crystal, method, remark, ΔE_form [eV/atom]
amorphous S92As5Nb3 oxide, ML-r2SCAN+rVV10, a learned potential made the glass, -1.65